Surrogate-model predictions

estimated r2SCAN run on Al2O3 (R-3c), Se migration by the vacancy mechanism, corundum, on O's site, paired with a vacancy of O, charge 0 finished: migration energy = 4.87 eV
ML-estimated r2SCAN run on rutile GeO2, O-site C with an adjacent O vacancy in the 0 charge state finished: kinetic barrier to long-range diffusion = 2.87 eV